Throughout this document, values are a machine-learned model's estimates of what the named functional would produce, not calculations or measurements. Some random noise has been added.

The estimated r2SCAN data give the segregation energy per atom (most stable interface position minus a position inside the semiconductor) for an interstitial O atom in the interfacial region of PtIn2/Si(001) (remark: an idealized interface) as -0.71 eV.
Method: estimated r2SCAN; property: relaxed interfacial work of separation; structure: a layer of Ni(111) on a substrate of BaF2(111) (fluorite structure) with 7.6e14 atoms/cm² of Mn sandwiched between them (remark: not checked against measurements); value: 1.1 J/m².
We consider MgF2(100) (rutile structure) coated with NiAl(110), with Mn at 0.21 monolayer coverage at the boundary (remark: this method failed a lab check: a work of adhesion's change between two substrates), for which the estimated r2SCAN+rVV10 interfacial work of separation (both surfaces relaxed, impurity retained by the one that binds it more strongly) is about 0.75 J/m².
The predicted segregation energy (energy change on moving the dopant from inside the semiconductor to its most stable interface site) for the Pt interstitial in the interfacial region of ScGe/Si(001) (remark: an idealized interface), using estimated r2SCAN, is about -2.2 eV.
Within estimated r2SCAN+rVV10, the work of separation after relaxation for N-ended ε-Fe2N-type Ta2N(-12-11) coated with NiAl(110), with F at 13.7 atoms per nm² at the boundary (remark: this method has passed no lab check, and failed one on pairs that react) comes to 0.70 J/m².
Estimated association energy (energy released on pairing, with all species neutral) for the first-neighbour pair formed by the Na interstitial and the As_Se substitutional defect in zinc-blende ZnSe (estimated HSE06): 2.3 eV.
Result for an interface between Sb (arsenic type) and Si(001) containing a single Te atom replacing Si (remark: an idealized interface), estimated r2SCAN level, interface segregation energy (lowest-energy interface site minus semiconductor bulk site): -1.49 eV.
The predicted binding energy (energy released when two neutral defects form a neutral pair) for a vacancy left by a missing Sn atom with the Co_i defect as its nearest neighbour in SnO (P4/nmm), using estimated HSE06, is 2.05 eV.
Within estimated r2SCAN, the segregation energy per dopant atom for the H_i defect in the interfacial region of amorphous Ho2Si2O7/Si(001) (remark: an idealized interface; a learned potential made the glass) comes to -2.1 eV.
The short answer is that the estimated HSE06 binding energy for the nearest-neighbour configuration of substitutional Na on the Cu site and the Al_i defect in cuprite Cu2O (remark: all defects neutral) is about 1.0 eV.
System: an overlayer of Na(110) on LaAlO3(11-20) (rhombohedral perovskite structure) with a sheet density of 1.2e15 Cl atoms per cm² at the buried interface (remark: this method failed a lab check: a work of adhesion's change between two substrates); functional: estimated r2SCAN+rVV10; separation energy per unit area (after relaxation, impurity kept on the side that minimizes the energy): 0.8 J/m².
Within estimated r2SCAN, the interfacial segregation energy (energy at the preferred interface site, taking the semiconductor interior as zero) for a single Ga atom replacing Si at the interface of Hf2Ga on SiGe(001) (remark: an idealized interface) comes to -0.3 eV.
The value we adopt for the estimated r2SCAN segregation energy (negative when the best interface site is more stable than a site inside the semiconductor) of a substitutional Bi atom at the interface between ScGa2 and Si(001) (remark: an idealized interface) is about -0.68 eV.
For reference, the estimated r2SCAN segregation energy (energy change on moving the dopant from inside the semiconductor to its most stable interface site) for Sb at a site normally held by Ge at the junction of LaGe and Ge(001) (remark: an idealized interface) is -1.13 eV.
Question: For the defect in silicon made by adding Au at an interstitial site to a dopant-vacancy complex of composition S4V, what is the sequential binding energy (energy with which the preformed neutral cluster holds one further neutral interstitial) in estimated HSE06? Answer: 2.4 eV.
